Approximate values: calculated results with some random noise added.

Approximate DFT (r2SCAN) predicts the migration energy in the (0 0 1) plane for migration of the F_O–V_O pair in tetragonal ZrO2 (1+ charge state) (remark: At the highest saddle the closed shell isn't the lowest electronic state) to be 1.72 eV.
The approximate hybrid DFT (HSE06) prediction for the energy barrier for three-dimensional migration of lanthanum diffusing interstitially in tetragonal SrTiO3 (3+ charge state) (remark: In r2SCAN a form with the displaced host atom further from the guest, or the host further rearranged, lies up to 0.8 eV below the lowest compact form) is 1.33 eV.
Note that the approximate hybrid DFT (HSE06) migration energy in the (0 0 1) plane for lithium diffusing interstitially in ordered zinc-blende InGaAs2 (1+ charge state) is 0.39 eV.
Density functional theory with approximate hybrid DFT (HSE06) puts the energy barrier for three-dimensional migration for bromine diffusing interstitially in garnet Y3Al5O12 (1+ charge state) at 1.5 eV.
For migration of the Zn_Y–V_Y pair in bixbyite Y2O3 (4- charge state) (remark: The guest and the vacancy have formal charges of one sign, so they may repel, and be kept together only by the definition), the energy barrier for three-dimensional migration expected from approximate DFT (r2SCAN) is about 2.70 eV.
The predicted migration barrier Em in the [0 0 1] direction for Co migration by the interstitial mechanism in Si2N2O (Cmc21, orthorhombic, charge +1, unpaired electrons: 2), using approximate hybrid DFT (HSE06), is 0.3 eV.
Within approximate hybrid DFT (HSE06), the energy barrier for three-dimensional migration for migration of the Cl_S–V_S pair in zinc-blende ZnS (3+ charge state) (remark: The guest and the vacancy have formal charges of one sign, so they may repel, and be kept together only by the definition) comes to 1.5 eV.
Next is nickel diffusing interstitially in zircon-type HfSiO4 (2+ charge state, unpaired electrons: 2), where approximate hybrid DFT (HSE06) puts the migration barrier Em in the [0 0 1] direction at 0.96 eV.
For Cl migration by the interstitial mechanism in ZnSe (F-43m, zinc-blende, charge +1), the energy barrier for three-dimensional migration at the approximate DFT (r2SCAN) level of theory is about 1.03 eV.
